Values estimated by a neural network for possibly hypothetical materials (not first-principles results):

C8H5FeNO2S (P-1, no. 2)
functional: ML-HSE06 hybrid DFT
predicted VBM–CBM gap: 3.57 eV

amorphous Ta31Si30Ti29P10 oxide
functional: ML-r2SCAN+rVV10
remark: a learned potential made the glass
density: 4.40 g/cm^3

Rb4Ac3Al6Bi3Te20 (C2221, no. 20), temp. 300 K
functional: ML-r2SCAN+rVV10
lattice thermal conductivity without isotope scattering: 0.39 W/mK

GaSb(100)/Ni3Ge interface
functional: ML-r2SCAN meta-GGA
interfacial energy γ: 0.94 J m⁻²

ZnP2O4 (P21/c, no. 14), lithium on the zinc site (Li_Zn)
functional: ML-r2SCAN+rVV10 with HSE06 band edges
remark: further charges may be stable
(0/−1) CTL above the VBM: 1.45 eV

amorphous SiO2/HfO2 with a dipole layer of U oxide (10.9×10¹⁴ cations/cm²)
functional: ML-r2SCAN meta-GGA
remark: a learned potential made the glass; this method failed a lab check; the HfO2 is largely crystalline
ΔV_th: -0.257 V

As2Ba3 (Cc, no. 9), (010) surface plane
functional: ML-r2SCAN+rVV10
E_vac − E_VBM: 2.85 eV

KY2NbO6 (C2/m), (20-1) surface
functional: ML-r2SCAN meta-GGA
surface energy per unit area: 0.70 J m⁻²

a-Ba0.8Al0.2O1.1/Ge7Sn stack
functional: ML-r2SCAN with hybrid band edges
remark: a learned potential made the glass; this method failed a lab check
conduction band offset of Ba0.8Al0.2O1.1 with respect to Ge7Sn: 2.40 eV

Ca2AlTaO6 (P4mm, no. 99)
functional: an ML model of a calculation of effective masses (r2SCAN on HSE06's structure, without spin-orbit coupling)
average effective mass of holes: 1.58 m₀

amorphous Sc0.9Ba0.1O1.45 on InSb
functional: ML-r2SCAN with hybrid band edges
remark: a learned potential made the glass; this method failed a lab check
conduction band offset of Sc0.9Ba0.1O1.45 with respect to InSb: 3.25 eV

NaSrP (F-43m, no. 216)
functional: ML-HSE06 hybrid DFT
electronic dielectric constant: 5.47

Ti2Ni4P3 (R-3)
functional: ML-r2SCAN meta-GGA
bulk modulus B_0: 201 GPa

AgNb3O8 (Ibam, no. 72), iodine on the oxygen site (I_O)
functional: ML-HSE06 hybrid DFT
remark: further charges may be stable
(+1/0) CTL above the VBM: 2.60 eV

hexagonal ZnO(11-20) deposited on rhombohedral Bi2Te3(0001)
functional: ML-r2SCAN+rVV10
remark: this method failed a lab check
interfacial work of separation: 0.44 J m⁻²

Au7ZnAl2 (I4/mmm, no. 139)
functional: ML-r2SCAN meta-GGA
plasma frequency: 7.16 eV